| Crystal | Space group | Case | Theory | Effective mass of electrons [mₑ] |
|---|---|---|---|---|
| RbNH2SO3 | Pbca | - | ML-r2SCAN | 0.52 |
| Al4O7Sr | C2/c | - | ML-r2SCAN+rVV10 | 0.45 |
| Ag8Al2O4Sr3Te6 | P21 | - | ML-r2SCAN | 0.247 |
| FMg5S12V3 | P63/m | - | ML-r2SCAN | 5.7 |
| NSe5 | C2 | - | ML-r2SCAN+rVV10 | 0.68 |
| F4O2TaTl2 | C2/m | - | ML-r2SCAN | 0.99 |
| Ag2BeGeS4 | Pc | carriers: electrons | ML-HSE06 with spin-orbit coupling where it matters, over all directions | 0.29 |
| Ba4Co2MoO15Sb2 | P21/c | - | ML-r2SCAN+U | 16.7 |
| Ag5H5Li5Mn2O20V3 | Cm | - | ML-r2SCAN | 6.9 |
| AgAs2CdLa | P3m1 | - | ML-r2SCAN, without spin-orbit coupling, over all directions | 0.228 |
| Ba2O6VZr | I4/mmm | - | ML-r2SCAN+U | 0.83 |
| AuBr4I6Rb3Zr | Fm-3m | - | ML-r2SCAN+rVV10 | 0.54 |
| CaPt4As6 | C2/c | - | ML-r2SCAN+rVV10 | 0.262 |
| Ga2NiS4 | R-3m | - | ML-HSE06 with spin-orbit coupling where it matters, over all directions | 1.12 |
| AsCa4NSe | Cmcm | - | ML-r2SCAN+rVV10 | 0.38 |
| KTbCdSe3 | C2/m | - | ML-r2SCAN+rVV10 | 0.45 |
| Br5K2Nd | Pnma | - | ML-r2SCAN+rVV10 | 2.50 |
| BaH6IrLaTe | P21/c | - | ML-r2SCAN | 1.07 |
| C2KO6Tb | R-3 | - | ML-r2SCAN | 1.21 |
| Cs2InKP2 | Ibam | - | ML-r2SCAN+rVV10 | 0.250 |
| CNd2O5 | Cmcm | - | ML-r2SCAN | 1.18 |
| Ba2InF7 | P21/c | - | ML-r2SCAN | 0.67 |
| NbO18Sb2Yb3Zr3 | P-31c | - | ML-r2SCAN+U | 39 |
| Br6Cs2NaRh | P-3m1 | - | ML-r2SCAN+rVV10 | 1.42 |